Estimated by a model fitted to DFT

- 4H-SiC, complex of bismuth replacing a silicon atom and a Si_C substitution: surrogate HSE06 energy released by the reaction Bi_Si(+1) + Si_C(0) → Bi_Si–Si_C(+1) 0.16 eV
- β-Ga2O3, C_O substitutional defect in the first coordination shell of substitutional Nb on the Ga site: estimated HSE06 neutral binding energy 1.51 eV
- alpha-Al2O3 (R-3c), Zr_Al-Na_i pair: ML-predicted HSE06 binding energy at E_F = the conduction band's bottom 1.48 eV
- zircon, ZrSiO4, lanthanum on the zirconium site beside potassium on the zirconium site: ML-HSE06 Fermi-level-dependent binding energy at mid-gap -0.75 eV
- cubic ZnSe, nearest-neighbor pair of a V_Se vacancy and an Al_Zn substitution: estimated HSE06 binding energy (positive if they attract) (between neutral defects) 0.03 eV
- InGaZnO4 (P2/m), Hf_In-W_Ga pair, an ordered alloy: ML-HSE06 (remark: shallow levels aren't counted) (+4/+3) level measured from the valence band maximum 1.82 eV
- wurtzite GaN, nearest-neighbour configuration of S on the N sublattice and Y occupying one Ga site: ML-predicted HSE06 E_B (neutral) -0.15 eV
- β-Si3N4, Zn-on-Si substitution next to the Mg-on-Si substitution: ML-predicted HSE06 binding energy (positive if they attract) (Mg_Si(0) + Zn_Si(0) → Mg_Si–Zn_Si(0)) 1.01 eV
- diamond cubic Si (Fd-3m), C_Si substitution next to palladium replacing a silicon atom: ML-predicted HSE06 binding energy (positive if they attract) (Fermi level at the valence band's top) 0.21 eV
- monoclinic HfO2, vacancy of O next to interstitial N: ML-predicted HSE06 pair binding energy at total charge +4 -0.22 eV
- HfZrO4 (Pc), substitutional W on the Hf site and As at a site normally held by Zr on neighbouring sites, an ordered alloy: estimated HSE06 binding energy (positive if they attract) (As_Zr(-3) + W_Hf(0) → As_Zr–W_Hf(-3)) 0.42 eV
- cubic Y2O3 (Ia-3), Ti_Y-Ti_Y complex: ML-HSE06 (remark: shallow levels aren't counted) thermodynamic +1/0 level above the valence band 3.7 eV
- Si2N2O (Cmc21), complex of a Mn atom occupying a Si site and Na replacing a Si atom: ML-predicted HSE06 binding energy with pair and constituents neutral 1.54 eV
- monoclinic ZrO2 (P21/c), vacancy of O next to interstitial Fe: estimated HSE06 binding energy (positive if they attract) (v_O(+1) + Fe_i(+1) → v_O–Fe_i(+2)) 0.77 eV
- diamond-cubic Ge, complex of a S_Ge substitution and an O atom at an interstitial site: estimated HSE06 (remark: shallow levels aren't counted) location of ε(+2/+1) above the valence band edge 0.28 eV
- zinc-blende GaAs, In at a site normally held by Ga in the first coordination shell of a single Y atom replacing Ga: ML-HSE06 equilibrium binding energy at mid-gap -0.03 eV
- C (Fd-3m), vanadium migration by the vacancy mechanism, diamond-cubic, on C's site, paired with a vacancy of C, charge 0: ML-predicted r²SCAN migration barrier 7.93 eV
- HfSiO4 (I41/amd), Ta substituting for Si immediately neighbouring P at a site normally held by Si: surrogate HSE06 association energy for P_Si(-1) + Ta_Si(0) → P_Si–Ta_Si(-1) 0.89 eV
- cubic GaP, nearest-neighbor pair of Ni in place of one Ga atom and As at a Ga site: ML-HSE06 (remark: shallow levels aren't counted) (+1/0) level measured from the valence band maximum 1.1 eV
- zinc-blende GaSb, substitutional Mn on the Ga site and substitutional Ti on the Ga site side by side: estimated HSE06 binding energy (positive if they attract) (Mn_Ga(-1) + Ti_Ga(+1) → Mn_Ga–Ti_Ga(0)) 0.29 eV
- MgO (Fm-3m), Be_Mg-Ni_i complex: ML-estimated HSE06 (remark: shallow levels aren't counted) energy of the 0/-1 transition below the conduction band bottom 0.37 eV
- Cu2O (Pn-3m), germanium migration by the interstitial mechanism, cuprite, charge +2: surrogate r2SCAN migration barrier 0.67 eV
- rutile SnO2, complex of Sb substituting for Sn and an interstitial Cl atom at nearest-neighbour separation: ML-HSE06 complex binding energy for total charge +1 -0.4 eV
- ZnO (P63mc), N_O–V_O pair [-1], wurtzite: estimated r2SCAN energy barrier for diffusion (excluding formation) 2.71 eV